Estimates for ideal, clean interfaces

compound, method, remark, result
P63/mmc Dy(0001) on P63/mmc Ti3AlC2(0001), ML-predicted r2SCAN+rVV10, -, ideal work of separation (W_sep) 3.14 J/m2
fcc Ni(110) with an α-Ga(111) overlayer, ML-predicted r2SCAN+rVV10, -, ideal work of separation (W_sep) 4.04 J/m2
I4/mcm Ta2B(001) on Pnnm RuP2(101), ML-predicted r2SCAN+rVV10, this method failed a lab check: work of separation, ideal work of separation (W_sep) 5.4 J/m2
Im-3m Na(110) on P-1 Ca2V2O7(101), ML-predicted r2SCAN+rVV10, this method failed a lab check: work of separation, ideal work of separation (W_sep) 1.09 J/m2
hexagonal Zn(10-10) with an orthorhombic V3B4(110) overlayer, ML-predicted r2SCAN+rVV10, -, ideal work of separation (W_sep) 2.55 J/m2
Cmcm BaPd(010) on Pa-3 MgSe2(110), ML-predicted r2SCAN+rVV10, this method failed a lab check: work of separation, ideal work of separation (W_sep) 2.2 J/m2
monoclinic TaSe3(10-1) with a tetragonal YB4(100) overlayer, ML-predicted r2SCAN+rVV10, -, ideal work of separation (W_sep) 1.31 J/m2
hexagonal WSe2(0001) with a body-centered tetragonal In(110) overlayer, ML-predicted r2SCAN+rVV10, this method failed a lab check: work of separation, ideal work of separation (W_sep) 0.37 J/m2
R-3m Ba3Nb2O8(0001) on Pmn21 Cu2CdGeS4(110), ML-predicted r2SCAN+rVV10, -, ideal work of separation (W_sep) 0.73 J/m2
tetragonal TaP(103) with a hexagonal Pt2Si3(0001) overlayer, ML-predicted r2SCAN+rVV10, -, ideal work of separation (W_sep) 2.29 J/m2
orthorhombic YGe3(010) with a rock-salt HoS(100) overlayer, ML-predicted r2SCAN+rVV10, -, ideal work of separation (W_sep) 2.3 J/m2
cubic CdSe(111)A with a cubic Li2Se(111) overlayer, ML-predicted r2SCAN+rVV10, -, ideal work of separation (W_sep) 0.63 J/m2
TiO2(110) (P4_2/mnm) with a tetragonal MoO2(100) overlayer, ML-predicted r2SCAN+rVV10, this method failed a lab check: work of separation, ideal work of separation (W_sep) 1.19 J/m2
cubic Cu3Au(110) with a rhombohedral SrSn2As2(0001) overlayer, ML-predicted r2SCAN+rVV10, -, ideal work of separation (W_sep) 1.3 J/m2
orthorhombic Cu3Sn(001) with an orthorhombic IrSi(010) overlayer, ML-predicted r2SCAN+rVV10, -, ideal work of separation (W_sep) 2.41 J/m2
Pm-3m NbIr3(100) on P63mc BeO(10-10), ML-predicted r2SCAN+rVV10, this method failed a lab check: work of separation, ideal work of separation (W_sep) 1.57 J/m2
tetragonal W2B(101) with a fcc Al(111) overlayer, ML-predicted r2SCAN+rVV10, -, ideal work of separation (W_sep) 3.99 J/m2
Pm-3m ZrIr3(111) on P-62m Pd2Si(0001), ML-predicted r2SCAN+rVV10, -, ideal work of separation (W_sep) 3.84 J/m2
trigonal Nd2O2Se(0001) with a bcc V(110) overlayer, ML-predicted r2SCAN+rVV10, this method failed a lab check: work of separation, ideal work of separation (W_sep) 2.1 J/m2
Na(110)/Zr-ended SrZrO3(101) (orthorhombic perovskite structure) interface, ML-predicted r2SCAN+rVV10, this method failed a lab check: a work of adhesion's change between two substrates, separation work 0.72 J/m2
tetragonal W5Si3(110) with a hexagonal Ru(10-10) overlayer, ML-predicted r2SCAN+rVV10, -, ideal work of separation (W_sep) 5.26 J/m2
P-4m2 InGaP2(112) [zincblende (110)] on F-43m YPtSb(110), ML-predicted r2SCAN+rVV10, -, ideal work of separation (W_sep) 1.27 J/m2
columbite MgNb2O6(010) with a CsCl-type SmRh(110) overlayer, ML-predicted r2SCAN+rVV10, this method failed a lab check: work of separation, ideal work of separation (W_sep) 1.99 J/m2
tetragonal Ba2CaWO6(101) with a cubic PrB6(111) overlayer, ML-predicted r2SCAN+rVV10, this method failed a lab check: work of separation, ideal work of separation (W_sep) 1.22 J/m2